Estimates, from a fitted model

# ML-estimated indentation hardness [GPa]
GaHg₅Au₇ = 1.59
Zr₂.₇Ni₂Sn₀.₃ = 9.0
ErPAu = 4.13
Y₀.₇₅Al₀.₂₅H₁.₈₈ = 5.6
Co₇N₃ (Pbca, No. 61) = 7.4
Cu₈Si = 5.6
Cs5AsTl4Se12 = 0.86
LuCuZnSe3 = 2.20